Estimates for ideal, clean interfaces

According to ML-r2SCAN+rVV10, Fm-3m MgSe(100) on P-3m1 Sm2O2S(0001) has a W_sep of 0.8 J m-2.
According to ML-r2SCAN+rVV10, hexagonal Ta₂AlC(0001) deposited on hexagonal Dy(0001) has a W_sep of 3.5 J m-2.
According to ML-r2SCAN+rVV10, P-6m2 MoP(10-11) on R-3m KNdS2(10-11) (remark: this method failed a lab check: work of separation) has a W_sep of 1 J m-2.
At the ML-r2SCAN+rVV10 level, rhombohedral As(0001) deposited on trigonal MgBr₂(0001) (remark: this method failed a lab check: work of separation) shows a W_sep of 0.3 J m-2.
According to ML-r2SCAN+rVV10, hexagonal ScB₂(11-20) deposited on cubic LaN(100) (remark: this method failed a lab check: work of separation) has a W_sep of 1.4 J m-2.
According to ML-r2SCAN+rVV10, Pt3Sn(111) on Al-ended Ti2AlN(0001) (211 MAX structure) (remark: this method has passed no lab check, and failed one on pairs that react) has a W_sep of 3.8 J m-2.
At the ML-r2SCAN+rVV10 level, body-centered cubic Ta(100) deposited on tetragonal VNi₃(001) shows a W_sep of 4.8 J m-2.
According to ML-r2SCAN+rVV10, cubic Ca(111) deposited on scheelite HfGeO₄(001) (remark: this method failed a lab check: work of separation) has a W_sep of 2.7 J m-2.
According to ML-r2SCAN+rVV10, trigonal Ti₆O(0001) deposited on cubic AuZn(110) has a W_sep of 3.8 J m-2.
According to ML-r2SCAN+rVV10, hexagonal Cd(10-11) deposited on hexagonal TaB₂(0001) has a W_sep of 3 J m-2.
According to ML-r2SCAN+rVV10, antifluorite Rh₂P(111) deposited on tetragonal FePd(101) has a W_sep of 2.9 J m-2.
At the ML-r2SCAN+rVV10 level, hexagonal Hf(0001) deposited on cubic Sc₃InN(100) shows a W_sep of 2.9 J m-2.
According to ML-r2SCAN+rVV10, cubic YPt₃(111) deposited on hexagonal Hf(0001) has a W_sep of 4.6 J m-2.
At the ML-r2SCAN+rVV10 level, β-Co(100) deposited on sillenite-type Bi₁₂SiO₂₀(110) (remark: this method failed a lab check: work of separation) shows a W_sep of 1.5 J m-2.
At the ML-r2SCAN+rVV10 level, cubic V₃Si(111) deposited on D019 Ti₃Al(0001) shows a W_sep of 4 J m-2.
According to ML-r2SCAN+rVV10, hexagonal Tc(0001) deposited on orthorhombic Zr₂Se(010) has a W_sep of 3.6 J m-2.
According to ML-r2SCAN+rVV10, hexagonal LaSeF(10-12) deposited on orthorhombic V₂MoO₈(010) has a W_sep of 1.6 J m-2.
At the ML-r2SCAN+rVV10 level, hexagonal Ti₂InN(0001) deposited on trigonal CaI₂(0001) (remark: this method failed a lab check: work of separation) shows a W_sep of 0.3 J m-2.
According to ML-r2SCAN+rVV10, cubic GaSb(111)A deposited on hexagonal MnTe(0001) has a W_sep of 1.1 J m-2.
At the ML-r2SCAN+rVV10 level, hexagonal MoP(10-10) deposited on antifluorite Na₂Te(111) (remark: this method failed a lab check: work of separation) shows a W_sep of 0.5 J m-2.
According to ML-r2SCAN+rVV10, Fm-3m VH2(110) on P63/mmc Zr2InN(0001) has a W_sep of 3.7 J m-2.
At the ML-r2SCAN+rVV10 level, cubic InP(110) deposited on tetragonal KInTe₂(110) shows a W_sep of 0.9 J m-2.
At the ML-r2SCAN+rVV10 level, the ScN(001)/Ni(001) interface (remark: this method failed its lab check) shows a W_sep of 2.3 J m-2.
At the ML-r2SCAN+rVV10 level, rhombohedral CrCl₃(0001) deposited on L-Mg₂NF(001) shows a W_sep of 0.3 J m-2.
At the ML-r2SCAN+rVV10 level, orthorhombic ZrGe₂(010) deposited on cubic LaMg₂(100) shows a W_sep of 2.7 J m-2.
According to ML-r2SCAN+rVV10, cubic PrH₂(110) deposited on cubic YPt₃(110) has a W_sep of 3.5 J m-2.
At the ML-r2SCAN+rVV10 level, rhombohedral perovskite LaCuO₃(11-20) deposited on hexagonal Cd(0001) shows a W_sep of 1.4 J m-2.
At the ML-r2SCAN+rVV10 level, hexagonal Co(10-10) deposited on δ-TaNi₃(001) shows a W_sep of 5 J m-2.
At the ML-r2SCAN+rVV10 level, I4/mmm Bi2O2Te(101) on I41/amd LuVO4(100) shows a W_sep of 0.5 J m-2.
According to ML-r2SCAN+rVV10, trigonal MgCl₂(0001) deposited on orthorhombic Al₂TiO₅(010) has a W_sep of 0.3 J m-2.
At the ML-r2SCAN+rVV10 level, tetragonal V₃B₂(100) deposited on cubic LaRu₂(111) shows a W_sep of 4.2 J m-2.
At the ML-r2SCAN+rVV10 level, hexagonal Ti(10-11) deposited on hexagonal CuAlO₂(10-10) (remark: this method failed a lab check: work of separation) shows a W_sep of 3.2 J m-2.